ML-r2SCAN+rVV10 gives a-Zn–Mg–In–Ga–O (18.1 at.% Zn, 14.4 at.% Mg, 8.4 at.% In, 5.6 at.% Ga and 53.5 at.% O) (remark: a learned potential made the glass) a formation energy per atom of -2.02 eV atom⁻¹.